These calculated values have been blurred a little, so none is exact

Calculations on interstitial F adjacent to substitutional B on the C site in 4H-SiC with approximate HSE06 yield a fixed-charge binding energy for B_C(0) + F_i(+1) → B_C–F_i(+1) of 2.01 eV. With approximate HSE06, we obtain for a complex of an yttrium atom occupying a hafnium site and a vacant oxygen site in monoclinic HfO2 a binding energy (positive if they attract) (Y_Hf(-1) + v_O(0) → Y_Hf–v_O(-1)) of 0.23 eV. Calculations on Be on C's site next to a vacancy of C in cubic diamond (C) with approximate HSE06 yield a binding energy (positive if they attract) (Be_C(-2) + v_C(0) → Be_C–v_C(-2)) of 4.01 eV. Calculations on the Ga_Al-O_i complex in α-Al2O3 with approximate HSE06 (remark: the host may rearrange around Ga_Al–O_i(+2)) yield a binding energy of the complex formed via Ga_Al(+1) + O_i(+1) → Ga_Al–O_i(+2) of 0.56 eV. With approximate HSE06, we obtain for F on O's site next to Ti on Zr's site in monoclinic ZrO2 a charge-neutral pair binding energy of 2.1 eV. Calculations on an extra H atom between lattice sites immediately neighbouring O at an interstitial site in alpha-quartz SiO2 with approximate HSE06 yield a fixed-charge binding energy (q = -1) of 3.98 eV. With approximate HSE06, we obtain for Ge on Si's site next to Sn on Si's site in diamond cubic Si [Fd-3m] an energy lowering upon pairing, Ge_Si(0) + Sn_Si(0) → Ge_Si–Sn_Si(0) of 0.31 eV. With approximate HSE06, we obtain for the C_N-Li_Al pair in 2H-AlN (remark: C_N–Li_Al(+2) has rearranged away from the named sites; C_N–Li_Al can rearrange into a lower defect) an energy released by the reaction C_N(+1) + Li_Al(+1) → C_N–Li_Al(+2) of 4.24 eV. With approximate HSE06, we obtain for F on O's site next to La on Zr's site in Hf0.5Zr0.5O2 in hafnia's polar orthorhombic form, with Hf and Zr in alternate (001) planes a binding energy of the neutral pair of 5.22 eV.